Q: What does ML-r2SCAN give for HfAu2 (P6222)?
A: The R(633 nm) is 49.9 %.

Task: estimate the ML-r2SCAN result for U3PtGa3Ge2 (#189).
Answer: R(633 nm) 53.6 %

Task: estimate the ML-r2SCAN result for Mg3Ag7Se (#225).
Answer: R(633 nm) 71.2 %

Q: What does ML-r2SCAN give for La5In2Ge (Pbam)?
A: The R(633 nm) is 56.3 %.

Q: What does ML-r2SCAN give for AlGaPd4Se2 (#139)?
A: The R(633 nm) is 58.3 %.

Task: estimate the ML-r2SCAN result for MoRh3Ag2 (#123).
Answer: R(633 nm) 66.8 %

Task: estimate the ML-r2SCAN result for Tc14WGe (#65).
Answer: R(633 nm) 64.6 %

Task: estimate the ML-r2SCAN+rVV10 result for Ba6As3S (P21/c).
Answer: R(633 nm) 26.1 %

Task: estimate the ML-r2SCAN result for Gd2Si4IrRh3 (I4/mmm).
Answer: R(633 nm) 50.2 %

Task: estimate the ML-r2SCAN result for Cu5AgCa4 (P4/mmm).
Answer: R(633 nm) 70.7 %

Task: estimate the ML-r2SCAN result for Zr2Ru6C (#225).
Answer: R(633 nm) 47.1 %

Q: What does ML-r2SCAN+rVV10 give for Ba6Cu3Ir17C3N4 (#156)?
A: The R(633 nm) is 51.8 %.

Q: What does ML-r2SCAN give for TbRuCu (#62)?
A: The R(633 nm) is 60.3 %.

Q: What does ML-r2SCAN give for YRhGe (#189)?
A: The R(633 nm) is 47.4 %.

Q: What does ML-r2SCAN give for Mg4RhIrIn2 (#187)?
A: The R(633 nm) is 54.0 %.

Task: estimate the ML-r2SCAN result for Ba2Ga6Al (#164).
Answer: R(633 nm) 63.7 %